Surrogate-model predictions for possibly hypothetical materials (not calculations)

1. NaLa3Ti2O9 [P21/c]: ML-HSE06 static dielectric constant 35.5
2. ZnGa<sub>2</sub>SiBiClO<sub>7</sub> [P-1, triclinic]: ML-HSE06 electronic permittivity 3.37
3. CrAlMnO<sub>4</sub> spinel [Imma, orthorhombic]: ML-r2SCAN+U and HSE06 static dielectric constant 9.5
4. La<sub>2</sub>CaO<sub>4</sub> [P2<sub>1</sub>, monoclinic]: ML-r2SCAN electron effective mass 1.21 m_e
5. Sc<sub>2</sub>CaSb<sub>2</sub>O<sub>7</sub> [R-3, rhombohedral], temperature: 300: ML-r2SCAN mean lattice thermal conductivity with one isotope of each element at 300 K by the Boltzmann equation in r2SCAN 5.7 W/(m K)
6. Mn(N2H4)(SO4) [Pccn]: ML-r2SCAN formation energy -0.96 eV/atom
7. amorphous In0.6Y0.4O1.5 on GaN: ML-r2SCAN with hybrid band edges (remark: a learned potential made the glass; this method failed a lab check) electron barrier -0.84 eV
8. ZnAg<sub>2</sub>GeS<sub>4</sub> [I-4, tetragonal], nitrogen substitutional on sulfur, under the most favorable growth conditions for the defect: ML-r2SCAN with HSE06 band edges (remark: further charges may be stable) formation energy with Fermi level in mid gap 2.77 eV
9. PdSn<sub>3</sub>/InAlAs<sub>2</sub>(001) Schottky junction: ML-r2SCAN with HSE06 band edges (remark: this method failed a lab check) electron barrier 0.61 eV
10. Al [P63/mmc], dilute Si solute: ML-r2SCAN heat of solution from its element 0.67 eV
11. SnBi<sub>2</sub>AgNaSe<sub>5</sub> [R3m, rhombohedral]: ML-r2SCAN+rVV10 bulk modulus 48.1 GPa
12. In0.1875Al0.8125As0.5P0.5/In0.5625Al0.125Ga0.3125P on GaAs(001): ML-HSE06 + spin-orbit coupling (remark: this method failed a lab check) electron barrier from the first layer into the second 0.12 eV
13. Rb<sub>2</sub>FrH<sub>3</sub> [R-3m, rhombohedral], (0001)-oriented surface: ML-r2SCAN ionization potential 2.86 eV
14. Al<sub>4</sub>Be<sub>16</sub>Rh<sub>3</sub>Fe [P-43m, cubic]: ML-r2SCAN resistivity at 300 K 22.9 μΩ cm
15. Eu3Tl6MoF24 [R3c]: ML-r2SCAN+U formation energy -2.84 eV/atom
16. Ir<sub>2</sub>InTe<sub>6</sub> [C2/m, monoclinic]: ML-HSE06 estimated band gap 0.00 eV
17. TiBaO<sub>3</sub> [R-3, rhombohedral], (01-12)-oriented surface, from the bulk band edges: ML-HSE06 ionization potential 5.54 eV
18. Ga<sub>2</sub>ZnZr<sub>2</sub> [C2/m, monoclinic]: ML-r2SCAN bulk modulus 120 GPa
19. Sr6Pr2Ni14Sb3As13 [P-4m2]: ML-r2SCAN shear modulus 43.4 GPa
20. FeLi<sub>3</sub>NaKO<sub>4</sub> [Pbam, orthorhombic]: ML-HSE06 electronic permittivity 3.02
21. TmCo3B2 [P6/mmm]: ML-r2SCAN bulk modulus 225 GPa
22. Nb<sub>3</sub>Sn/Si(111) Schottky junction, with segregated W: ML-r2SCAN with HSE06 band edges (remark: this method failed a lab check) electron barrier 0.35 eV
23. AlLaN<sub>2</sub> [I-42d, tetragonal], (110)-oriented surface, from the bulk band edges: ML-r2SCAN ionization potential 3.41 eV
24. a-Hf<sub>0.85</sub>Pb<sub>0.15</sub>O<sub>0.74</sub>N<sub>0.74</sub>: ML-r2SCAN+rVV10 (remark: a learned potential made the glass) density 9.74 g/cm³